Machine-learning estimates for known or invented materials (not first-principles results):

We ran ML-DFT (r2SCAN) on a solid solution of oxygen in tungsten at a temperature of 550 K and found that its free energy of segregation to grain boundaries is -3.16 eV.